Approximate values from a learned model (not simulated directly).

ML-DFT-r2SCAN run on YNi6Si6 (P-4b2), neutral Ni monovacancy, at the Ni-rich extreme finished: E_form = 1.35 eV
ML-DFT-r2SCAN run on ZrGe(100) slab (Cmcm) finished: γ_surf = 1.53 J/m2
ML-DFT-r2SCAN run on SnTaO4(310) slab (I4_1md) finished: ionization energy = 5.61 eV
ML-r2SCAN+rVV10 run on two-layer Ti2PTe2 slab (remark: this method failed a lab check) finished: work of separation = 0.371 J/m2